Surrogate-model predictions

Within ML-predicted r2SCAN+rVV10, hexagonal MoP(10-10) covered by rutile-type RuO2(100) is found to have a work of separation per unit area of 2.2 J/m^2.
the interface between NiAl(110) and V2O5(001) was studied in ML-predicted r2SCAN+rVV10 (remark: this method failed a lab check: a work of adhesion's change between two substrates), where its interface separation energy equals 1.4 J/m^2.
Within ML-predicted r2SCAN+rVV10, hexagonal HfB2(10-11) covered by TiSi2(010) [Fddd] is found to have a work of separation per unit area of 3.4 J/m^2.
Within ML-predicted r2SCAN+rVV10, tetragonal AgIn5Se8(001) covered by cubic AlAs(110) is found to have a work of separation per unit area of 0.3 J/m^2.